Ni₂ZrCu (Cmcm) by ML-r2SCAN => Young's modulus 163 GPa